Assume the ML-estimated longitudinal sound velocity of V5Se8 is 4.6 km/s.